Rough figures, taken from calculations and perturbed at random

At the approximate HSE level, the N-O pair (NP–OP) in zinc-blende InP shows a donor ionization energy (0/+1) of -0.05 eV.
According to approximate HSE, the C-Ti pair (CO–TiHf) in monoclinic HfO₂ has a (+2/+4) charge transition level below the CBM of 3.44 eV.